Machine-learning estimates, not calculations

When an Im-3m Fe(110)/Pm-3m Ti3AlN(110) stack is calculated with ML-estimated r2SCAN+rVV10, the work of separation (WoS) is 4.65 J/m².